Estimates for ideal, clean interfaces

estimated r2SCAN+rVV10 predicts that a film of ZrSi2(010) [Cmcm] on CaSb2O6(10-12) [P-31m] (remark: this method failed a lab check: work of separation) has a work of separation of 3.02 J/m².

estimated r2SCAN+rVV10 predicts that a film of CuMnAs(001) [P4/nmm] on Ac(100) [Fm-3m] has a work of separation of 2.46 J/m².

estimated r2SCAN+rVV10 gives a film of HoHg(100) [Pm-3m] on Sb2Te(0001) [P-3m1] a work of separation of 2.32 J/m².

estimated r2SCAN+rVV10 predicts that P63/mmc PtSb(10-11) on Fm-3m KBr(100) (remark: this method failed a lab check: work of separation) has a work of separation of 0.42 J/m².

estimated r2SCAN+rVV10 gives a film of CoSi(110) [P2_13] on RbHoO2(0001) [R-3m] (remark: this method failed a lab check: work of separation) a work of separation of 0.5 J/m².

estimated r2SCAN+rVV10 predicts that P6/mmm YB2(10-11) on Pm-3m LiTl(100) has a work of separation of 1.68 J/m².

estimated r2SCAN+rVV10 predicts that a film of Ca2ZnN2(110) [I4/mmm] on SiO2(001) [I-42d] has a work of separation of 2.42 J/m².

estimated r2SCAN+rVV10 gives a film of Li2Te(110) [Fm-3m] on AlAs(110) [F-43m] a work of separation of 0.38 J/m².